Machine-learning estimates, not calculations

Q: What does estimated r2SCAN+rVV10 give for Zr(0001) on MoSi-ended Mo3Si(001) (A15 structure) (remark: this method has passed no lab check, and failed one on pairs that react)?
A: The work of separation is 4.01 J/m².

Task: estimate the estimated r2SCAN+rVV10 result for R3m KNO3(11-20) on P-3m1 CaMg2As2(10-11).
Answer: work of separation 0.49 J/m²

Q: What does estimated r2SCAN+rVV10 give for the TmIn3(110)/Pt2Si(112) interface?
A: The work of separation is 2.78 J/m².

Task: estimate the estimated r2SCAN+rVV10 result for a Ce(001) coating on Ti5Si3(10−10) (remark: this method has passed no lab check, and failed one on pairs that react).
Answer: work of separation 2.7 J/m²